Machine-learning estimates (not simulated directly):

the interface of La0.5Y0.5InO3 with KTa0.5Nb0.5O3 on LaInO3(001) was studied in an ML model of a dielectric-dependent hybrid+SOC (remark: this method failed a lab check), where its CBO (second layer − the first layer) equals -1.51 eV.

Within an ML model of a dielectric-dependent hybrid+SOC, the interface of CaTiO3 with Sr0.5Pb0.5Hf0.75Ti0.25O3 on SrZrO3(001) (remark: this method failed a lab check) is found to have a CBO (second layer − the first layer) of 0.69 eV.